{"formula": "amorphous H31Al29W30O10 at 2.318 g/cm³", "xc": "ML-r2SCAN+rVV10", "remark": "a learned potential made the glass", "Young's modulus [GPa]": 159}
{"formula": "Lu5Si3 contact to AlP(110)", "xc": "ML-r2SCAN", "interface energy [J/m2]": 0.10}
{"formula": "crystalline W3Pt/ZrO2", "xc": "ML-r2SCAN", "remark": "a learned potential made the glass; this method failed a lab check", "eWF [eV]": 4.16}
{"formula": "amorphous Si33B22C24H21 (2.589 g/cm3)", "xc": "ML-r2SCAN+rVV10", "remark": "a learned potential made the glass", "Young's modulus [GPa]": 216}